At the ML-r2SCAN level, triclinic Ba4HfZrGe2O12 (P1) shows a largest frequency gap in the phonon band structure of 74 cm⁻¹.
According to ML-r2SCAN+rVV10, orthorhombic CsLiPbCl6 (Pmn2_1) has an electron DOS mass m_de of 1.4 m₀.
According to ML-r2SCAN, orthorhombic CaAg2TiB (Pmm2) has a ρλ along the worst axis of 48 ×10⁻¹⁶ Ω m².
At the ML-r2SCAN level, monoclinic Ag2GeF8 (P2_1/c) shows a transverse speed of sound of 1.8 km/s.